Surrogate-model predictions

Crystal  Method  Remark  Result
tetragonal NbRu(111) deposited on tetragonal Pd$_{4}$Se(100)  estimated r2SCAN+rVV10  -  work of interfacial separation 4.42 J m-2
P2/c InNbO4(110) on Cmcm CaSO4(001)  estimated r2SCAN+rVV10  -  work of interfacial separation 0.55 J m-2
TiNiSn(110) on RbLaS2(10-14)  estimated r2SCAN+rVV10  -  work of interfacial separation 1.1 J m-2
cubic TiIr$_{3}$(110) deposited on tetragonal TiAlN$_{2}$(110) [rock salt (100)]  estimated r2SCAN+rVV10  -  work of interfacial separation 3.14 J m-2
orthorhombic YSi(001) deposited on tetragonal HfH$_{2}$(101)  estimated r2SCAN+rVV10  -  work of interfacial separation 1.73 J m-2
R-3m RbHoS2(10-14) on P3121 AlPO4(10-10)  estimated r2SCAN+rVV10  -  work of interfacial separation 0.58 J m-2
Cmcm YSi(001) on Fd-3m LuIr2(110)  estimated r2SCAN+rVV10  -  work of interfacial separation 3.42 J m-2
hexagonal Ti(10$\bar{1}$1) deposited on tetragonal Ba$_{2}$ZrO$_{4}$(110)  estimated r2SCAN+rVV10  this method failed a lab check: work of separation  work of interfacial separation 1.91 J m-2
cubic ThRh$_{3}$(111) deposited on hexagonal MoC(10$\bar{1}$0)  estimated r2SCAN+rVV10  -  work of interfacial separation 4.3 J m-2
orthorhombic Pd$_{2}$B(010) deposited on trigonal Ta$_{2}$C(01$\bar{1}$1)  estimated r2SCAN+rVV10  -  work of interfacial separation 3.16 J m-2
trigonal TiSe$_{2}$(0001) deposited on cubic Nb(111)  estimated r2SCAN+rVV10  -  work of interfacial separation 2.3 J m-2
rhombohedral SrSn$_{2}$As$_{2}$(0001) deposited on cubic GaSb(111)A  estimated r2SCAN+rVV10  this method failed a lab check: work of separation  work of interfacial separation 0.83 J m-2
Pnnm RuAs2(010) on P-31m SrSb2O6(11-20)  estimated r2SCAN+rVV10  -  work of interfacial separation 1.86 J m-2
orthorhombic NbB(010) deposited on tetragonal NaMgAs(101)  estimated r2SCAN+rVV10  this method failed a lab check: work of separation  work of interfacial separation 1.64 J m-2
cubic DyH$_{2}$(111) deposited on 6H SiC(0001)A  estimated r2SCAN+rVV10  this method failed a lab check: work of separation  work of interfacial separation 3.09 J m-2
monoclinic MoO$_{2}$(100) deposited on cubic ZrW$_{2}$(110)  estimated r2SCAN+rVV10  -  work of interfacial separation 2.95 J m-2
tetragonal PtS(112) deposited on hexagonal MnTe(10$\bar{1}$2)  estimated r2SCAN+rVV10  -  work of interfacial separation 1.25 J m-2
I4/mmm TaNi2(110) on R-3m B(10-11)  estimated r2SCAN+rVV10  this method failed a lab check: work of separation  work of interfacial separation 4.76 J m-2
monoclinic NbAs$_{2}$(10$\bar{1}$) deposited on tetragonal Ir$_{3}$Si(101)  estimated r2SCAN+rVV10  -  work of interfacial separation 2.7 J m-2
cubic TaC(100) deposited on monoclinic TaON(100)  estimated r2SCAN+rVV10  this method failed a lab check: work of separation  work of interfacial separation 1.32 J m-2
interface between In(101) and MoN(10$\bar{1}$1)  estimated r2SCAN+rVV10  this method has passed no lab check, and failed one on pairs that react  work of separation (WoS) 2.07 J m-2
tetragonal TiAl$_{3}$(001) deposited on cubic NbIr$_{3}$(110)  estimated r2SCAN+rVV10  -  work of interfacial separation 5.36 J m-2
cubic Na(110) deposited on tetragonal Zr$_{3}$GeO$_{8}$(001)  estimated r2SCAN+rVV10  this method failed a lab check: work of separation  work of interfacial separation 1.64 J m-2
interface between Pt(111) and ThO$_{2}$(111)  estimated r2SCAN+rVV10  this method failed a lab check: a work of adhesion's change between two substrates  work of separation (WoS) 1.26 J m-2